# Surrogate-model predictions for known or invented materials

We ran ML-r²SCAN+rVV10 on Gd2CrSe [R-3m] and found that its bulk modulus is 63 GPa. When the (102) surface of MgFe(CO)4 [P42/mcm] (from the bulk band edges) is calculated with ML-DFT-HSE06, the ionization energy is 7.2 eV. When a film of Pd(100) [Fm-3m] on BN(0001) [P63/mmc] is calculated with ML-r²SCAN+rVV10 (remark: this method failed a lab check), the work of separation is 0.7 J/m². When the interface of KNb0.75Ta0.25O3 with Ca0.5Ba0.5ZrO3 on SrZr0.5Ti0.5O3(001) is calculated with an ML model of a dielectric-dependent hybrid+SOC (remark: this method failed a lab check), the hole barrier from the first layer into the second is 0.5 eV.